Estimated by a model fitted to DFT

fluorite CaF2, N on F's site next to Na on Ca's site; estimated HSE06; energy lowering upon pairing, N_F(-2) + Na_Ca(-1) → N_F–Na_Ca(-3) -1.04 eV
cubic GaP, Ni_Ga-V_Ga pair; ML-HSE06; association energy for Ni_Ga(-1) + v_Ga(0) → Ni_Ga–v_Ga(-1) 0.32 eV
silicon, Cu_i-K_i complex; ML-predicted HSE06; binding energy (positive if they attract) (between neutral defects) 0.33 eV
cuprite Cu2O, Ta occupying one Cu site with As substituting for O as its nearest neighbour; ML-predicted HSE06; defect-pair binding energy for As_O(-1) + Ta_Cu(+2) → As_O–Ta_Cu(+1) 1.64 eV
diamond-cubic Ge [Fd-3m], Ta atom occupying a Ge site beside S in place of one Ge atom; estimated HSE06; pair binding energy at total charge -1 1.11 eV
bixbyite Y2O3, Hf_Y-Mg_Y complex; ML-estimated HSE06; binding energy associated with Hf_Y(+1) + Mg_Y(-1) → Hf_Y–Mg_Y(0) 0.38 eV
molybdenite (MoS2) [P63/mmc], Ta replacing a Mo atom beside substitutional La on the Mo sublattice; ML-predicted HSE06; Fermi-level-dependent binding energy at mid-gap -0.4 eV
wurtzite ZnO, P-on-Zn substitution and the Sc-on-Zn substitution on neighbouring sites; ML-HSE06; binding energy of the neutral pair -0.22 eV
2H-WSe2, one F atom in an interstitial position and one Si atom in place of a host W atom on neighbouring sites; ML-HSE06; equilibrium binding energy at the conduction band's bottom -0.64 eV
monoclinic HfO2, complex of Te at an O site and an extra, interstitial H atom; surrogate HSE06; stabilization energy of the pair in Te_O(0) + H_i(-1) → Te_O–H_i(-1) 0.54 eV
hexagonal GeO2, Ni_Ge-Sc_Ge complex; ML-estimated HSE06; energy released by the reaction Ni_Ge(-2) + Sc_Ge(-1) → Ni_Ge–Sc_Ge(-3) -1.2 eV
wurtzite AlN, Ga replacing an Al atom next to Na in place of one Al atom; ML-predicted HSE06; binding energy with pair and constituents neutral 0.07 eV
3C-SiC, Au on Si's site next to C on Si's site; ML-estimated HSE06; defect-pair binding energy for Au_Si(+1) + C_Si(0) → Au_Si–C_Si(+1) 0.5 eV
diamond, complex of a Ti_C substitution and a vacant C site; ML-predicted HSE06; binding energy (positive if they attract) (between neutral defects) 7.36 eV
hexagonal La2O3, aluminum replacing a lanthanum atom paired with a boron atom occupying a lanthanum site; surrogate HSE06; binding energy with pair and constituents neutral 0.35 eV
zinc-blende GaAs [F-43m], Ag on Ga's site next to Be on Ga's site; ML-HSE06; Fermi-level-dependent binding energy at the valence band's top 0.18 eV
bixbyite In2O3, Be_In-W_In complex; surrogate HSE06; binding energy (positive if they attract) (between neutral defects) 2.91 eV
rhombohedral LaAlO3, As on La's site next to Nb on Al's site; ML-HSE06; reaction energy gain for As_La(-3) + Nb_Al(0) → As_La–Nb_Al(-3) 1.39 eV
litharge-type SnO, complex of In occupying one Sn site and Sr substituting for Sn at nearest-neighbour separation; surrogate HSE06; binding energy (positive if they attract) (In_Sn(-1) + Sr_Sn(0) → In_Sn–Sr_Sn(-1)) -0.03 eV
HfZrO4 [Pc], Ba_Zr-Ga_Hf pair, an ordered alloy; ML-HSE06; association energy for Ba_Zr(+1) + Ga_Hf(0) → Ba_Zr–Ga_Hf(+1) 1.34 eV
zinc-blende CdTe [F-43m], Al replacing a Cd atom paired with O substituting for Te; ML-predicted HSE06; binding energy (positive if they attract) (between neutral defects) 0.17 eV
beta-Si3N4, Ca on Si's site next to Ga on Si's site; ML-estimated HSE06; binding energy for E_F pinned at mid-gap -1.31 eV
θ-Al2O3, nearest-neighbour pair of the Sc-on-Al substitution and substitutional Zr on the Al site; ML-predicted HSE06; energy released by the reaction Sc_Al(0) + Zr_Al(+1) → Sc_Al–Zr_Al(+1) 0.08 eV
m-ZrO2, Re_Zr substitutional defect next to Mo on the Zr sublattice; ML-predicted HSE06; binding energy of the pair in charge state +4 -0.55 eV
SiGe, ordered as zinc blende (the real alloy is random), complex of substitutional chromium on the silicon sublattice and a fluorine interstitial; ML-estimated HSE06; binding energy in the neutral charge state 0.73 eV
α-quartz SiO2 [P3221], As at an O site next to F on the O site; estimated HSE06; binding energy of the +1 complex 0.92 eV
In0.5Ga0.5As, with In and Ga in alternate (001) planes (the real alloy is mostly random), Al occupying one In site adjacent to a single F interstitial; surrogate HSE06; binding energy with the Fermi level at mid-gap 0.16 eV
orthorhombic Si2N2O, S substituting for N and O at a site normally held by Si side by side; estimated HSE06; defect-pair binding energy for O_Si(0) + S_N(+1) → O_Si–S_N(+1) 2.04 eV
bixbyite Sc2O3, nearest-neighbor pair of selenium replacing an oxygen atom and substitutional rhenium on the scandium sublattice; ML-HSE06; binding energy (positive if they attract) (Re_Sc(0) + Se_O(0) → Re_Sc–Se_O(0)) 0.81 eV
bulk 2H-WS2, nearest-neighbour configuration of a vacancy on the S sublattice and Si on the S sublattice; estimated HSE06; binding energy (positive if they attract) (Si_S(0) + v_S(0) → Si_S–v_S(0)) 0.62 eV
zinc-blende ZnS, La on Zn's site next to Mo on Zn's site; surrogate HSE06; charge-conserving binding energy for La_Zn(+1) + Mo_Zn(+1) → La_Zn–Mo_Zn(+2) -0.19 eV
HfSiO4 [I41/amd], Ta substituting for Si and Ni on the Hf sublattice on neighbouring sites; ML-estimated HSE06; binding energy of the complex formed via Ni_Hf(-2) + Ta_Si(+1) → Ni_Hf–Ta_Si(-1) 1.28 eV